# Machine-learning estimates for possibly hypothetical materials

Compound & Functional & Shortest interatomic distance across the interface [Å] \\
\hline
Fm$\bar{3}$m PbS(110) on a Fm$\bar{3}$m SrO(100) substrate & ML-r2SCAN+rVV10 & 2.37 \\
Fm$\bar{3}$m Al(100) on an I4/mcm TiSb$_{2}$(101) substrate & ML-r2SCAN+rVV10 & 2.64 \\
P4/mbm Mo$_{3}$B$_{2}$(100) on a P$\bar{3}$m1 SrZn$_{2}$P$_{2}$(10$\bar{1}$1) substrate & ML-r2SCAN+rVV10 & 2.20 \\
P4/mmm BaNb$_{7}$O$_{9}$(001) on a P4/mbm Nb$_{3}$B$_{2}$(110) substrate & ML-r2SCAN+rVV10 & 2.13 \\
4H SiC(0001)A on a R$\bar{3}$c IrF$_{3}$(10$\bar{1}$4) substrate, fit 2 & ML-r2SCAN+rVV10 & 1.70 \\
Pnma Ni2Si(001) on Pm-3m TlCl(100) & ML-r2SCAN+rVV10 & 2.37 \\
I4$_{1}$/amd WB(112) on a Cmcm InPO$_{4}$(010) substrate & ML-r2SCAN+rVV10 & 1.78 \\
Fm$\bar{3}$m TaC(100) on an I4$_{1}$/amd Mg$_{2}$NF(001) substrate & ML-r2SCAN+rVV10 & 2.16 \\
F-43m TiNiSn(110) on Ia-3 Tm2O3(110) & ML-r2SCAN+rVV10 & 1.90 \\
R$\bar{3}$m Sr$_{3}$V$_{2}$O$_{8}$(0001) on a Cmcm Sr$_{3}$Sn$_{2}$O$_{7}$(100) substrate & ML-r2SCAN+rVV10 & 2.42 \\
Fm$\bar{3}$m InTe(100) on a P4$_{2}$/nmc ZrO$_{2}$(100) substrate & ML-r2SCAN+rVV10 & 2.20 \\
I4/mmm TaNi$_{2}$(110) on a P2$_{1}$/c Ba$_{3}$As$_{14}$(001) substrate & ML-r2SCAN+rVV10 & 2.33 \\
P-6m2 TaN(10-10) on Fd-3m LaMg2(100) & ML-r2SCAN+rVV10 & 2.14 \\
Pm$\bar{3}$m YAg(100) on a P6$_{3}$/m Nb$_{3}$S$_{4}$(10$\bar{1}$0) substrate & ML-r2SCAN+rVV10 & 2.66 \\
Im$\bar{3}$m Ta(110) on a Fm$\bar{3}$m Rb$_{2}$Te(110) substrate & ML-r2SCAN+rVV10 & 2.91 \\
I$\bar{4}$2d CuGaS$_{2}$(110) on a P4$_{2}$/mnm MgF$_{2}$(110) substrate & ML-r2SCAN+rVV10 & 2.00 \\
Fm-3m SrF2(111) on P63/mmc Zr3Al3C5(0001) & ML-r2SCAN+rVV10 & 1.91 \\
C2/c Ta$_{2}$O$_{5}$(100) on a Fm$\bar{3}$m RaF$_{2}$(110) substrate & ML-r2SCAN+rVV10 & 2.00 \\
I4/mcm CoSn$_{2}$(110) on a R$\bar{3}$m YOF(0001) substrate & ML-r2SCAN+rVV10 & 2.47 \\
I$\bar{4}$2d ZnSnSb$_{2}$(100) on an Im$\bar{3}$m W(110) substrate, fit 2 & ML-r2SCAN+rVV10 & 2.62 \\
Pm$\bar{3}$m LaPd$_{3}$(110) on a P6$_{3}$/mmc Ru(10$\bar{1}$0) substrate, fit 3 & ML-r2SCAN+rVV10 & 2.55 \\
Im$\bar{3}$m Ta(100) on a Pna2$_{1}$ ZnSiN$_{2}$(100) substrate & ML-r2SCAN+rVV10 & 2.08 \\
I4/mmm In(101) on P63/mmc TiSe(10-10), fit 2 & ML-r2SCAN+rVV10 & 2.83 \\
P6$_{3}$/mmc Pt$_{2}$Si$_{3}$(0001) on a R$\bar{3}$c AlF$_{3}$(0001) substrate & ML-r2SCAN+rVV10 & 1.74 \\